Q: What does ML-HSE06+SOC give for the Al0.625Ga0.375As/Si0.9375Sn0.0625 heterojunction, (110) orientation, at the in-plane lattice constant of Ge (remark: this method failed a lab check)?
A: The electron barrier from the first layer into the second is -0.6 eV.